body-centered cubic Nb, Zr at infinite dilution
functional: ML-DFT-r2SCAN
enthalpy of solution from the pure element: 0.41 eV